ML-r²SCAN+rVV10 predicts that In(101) deposited on Co2Si-type Ni2Si(101) (remark: this method failed a lab check) has a work of separation of 2.2 J/m².
ML-r²SCAN+rVV10 gives TiAl(101) deposited on orthorhombic perovskite-type NaTaO3(010) (remark: this method failed a lab check) a work of separation of 0.9 J/m².